Zn5FeO6 (P6322), (11-20) surface, from the bulk band edges / ML-DFT (r2SCAN) / IP 4.6 eV
CaPdF6 (R-3), (10-11) facet, from the bulk band edges / ML-hybrid DFT (HSE06) / IP 10.5 eV
Sr4MgSi2N6 (Fddd), (010) facet, from the bulk band edges / ML-DFT (r2SCAN) / IP 2.3 eV
InAs2N3 (Cmc2_1), (110) facet, from the bulk band edges / ML-DFT (r2SCAN) / IP 5.4 eV
Rh3InO6 (R-3), (11-23) facet, from the bulk band edges / ML-hybrid DFT (HSE06) / IP 6.1 eV
Gd2S3 (gadolinium(III) sulfide) (P-3m1), (10-10) facet, from the bulk band edges / ML-hybrid DFT (HSE06) / IP 5.9 eV
SrMoO4 (Cmce), (010) surface, from the bulk band edges / ML-DFT (r2SCAN) / IP 7.9 eV
ZnBeS2 (I-42d), (102) facet, from the bulk band edges / ML-hybrid DFT (HSE06) / IP 6.9 eV